At the ML-r2SCAN+rVV10 level, the rhombohedral SnBi<sub>2</sub>Po<sub>4</sub>(0001) surface in No. 166 shows an E<sub>surf</sub> of 0.19 J m⁻².
According to ML-r2SCAN+rVV10, rhombohedral RbLuTe<sub>2</sub> in No. 166 has a B<sub>0</sub> of 32.7 GPa.
According to ML-r2SCAN, quasi-harmonic to first order, orthorhombic LuAl<sub>3</sub>C<sub>3</sub> in No. 61 has a mean linear thermal expansion coefficient at room temperature from r2SCAN of 7.0 10⁻⁶/K.
At the ML-r2SCAN+rVV10 level, cubic La<sub>2</sub>Th<sub>2</sub>O<sub>5</sub>Te<sub>2</sub> in No. 197 (remark: without LO-TO splitting) shows an ω<sub>max</sub>(Γ) of 561 cm⁻¹.
According to ML-r2SCAN+rVV10, trigonal Ba<sub>3</sub>Cu<sub>2</sub>Zn<sub>2</sub>Bi<sub>4</sub> in No. 164 has a free-carrier plasma frequency of 1.01 eV.
At the ML-r2SCAN+U level, rhombohedral Ni<sub>3</sub>CoO<sub>4</sub> in No. 166 (remark: without LO-TO splitting) shows an ω<sub>max</sub>(Γ) of 541 cm⁻¹.
According to ML-r2SCAN0, orthorhombic Rb<sub>2</sub>Hf<sub>3</sub>O<sub>6</sub>(O<sub>2</sub>) in No. 59 has an electronic dielectric constant of 2.81.
According to an ML model of a dielectric-dependent hybrid+SOC, the junction between β-Al<sub>0.25</sub>In<sub>0.25</sub>Ga<sub>1.5</sub>O<sub>3</sub> and β-(Al<sub>x</sub>Ga<sub>1−x</sub>)<sub>2</sub>O<sub>3</sub> (x = 0.25), strained to β-Al<sub>1.25</sub>Ga<sub>0.75</sub>O<sub>3</sub> (−201) (remark: this method failed a lab check) has a VBM of the first layer relative to the second layer of 0.22 eV.
At the ML-r²SCAN level, the monoclinic NaScO<sub>2</sub>(010) surface in No. 9 shows an ionisation energy of 4.54 eV.
According to ML-r2SCAN+rVV10, orthorhombic C<sub>6</sub>H<sub>8</sub>MnN<sub>8</sub>O<sub>4</sub> in No. 58 has an electron effective mass of 9.5 m_e.
At the ML-r2SCAN+rVV10 level, Sc (0001)/1L-MoSe<sub>2</sub> shows an unrelaxed W<sub>sep</sub> of 2.19 J m⁻².
According to ML-r2SCAN+rVV10, a-Ge<sub>39</sub>Sb<sub>26</sub>Te<sub>17</sub>Se<sub>18</sub> (remark: a learned potential made the glass) has a formation energy of 0.03 eV atom⁻¹.
At the ML-r²SCAN level, a-Mg<sub>60</sub>C<sub>40</sub> (at.%, density 2.513 g/cm³) (remark: a learned potential made the glass) shows a static dielectric constant ε<sub>0</sub> of 14.0.
At the ML-r2SCAN+rVV10 with HSE06 band edges level, cubic ZnSe (110) on tetragonal Bi<sub>2</sub>O<sub>2</sub>Se (103) shows a VBM of the film relative to the substrate of 0.18 eV.
At the ML-HSE06+SOC level, the junction between GaSb and Hg<sub>0.1875</sub>Zn<sub>0.4375</sub>Cd<sub>0.375</sub>Se, strained to InP (001) (remark: this method failed a lab check) shows a VBM of the first layer relative to the second layer of 1.47 eV.
At the ML-r2SCAN with HSE06 band edges level, TiAl<sub>2</sub>/6H-SiC (000-1) (remark: this method failed a lab check) shows an n-type SBH of 1.39 eV.
At the ML-r²SCAN level, MgBe4Se2O3 in Imm2 shows a high-frequency dielectric constant ε<sub>∞</sub> (r2SCAN) of 4.11.
According to ML-r²SCAN, the a-HfSiO<sub>4</sub>–crystalline BeMo interface (remark: a learned potential made the glass; this method failed a lab check) has a gate electrode EWF of 4.22 eV.
At the ML-HSE level, the neutral O vacancy in tetragonal RbVTeO<sub>6</sub> in No. 91 (under oxygen-rich conditions) shows a formation enthalpy of 1.63 eV.
At the ML-r2SCAN with HSE06's shift level, a-Ag<sub>12</sub>In<sub>7</sub>Te<sub>81</sub> (remark: a learned potential made the glass; this method failed a lab check) shows a predicted optical band gap (Tauc) of 0.39 eV.
At the ML-r2SCAN+rVV10 level, trigonal Rb<sub>2</sub>TlIrCl<sub>6</sub> in No. 164 shows an electron effective mass of 1.04 m_e.
At the ML-r²SCAN level, ScNiSi/BAs (001) shows an interfacial energy of 0.62 J m⁻².
According to ML-r²SCAN, MgV3B4 in Cmcm has a B<sub>0</sub> of 200 GPa.
According to ML-r2SCAN+rVV10, hexagonal Hf<sub>2</sub>SnC in No. 194 has a predicted bandgap energy of 0.00 eV.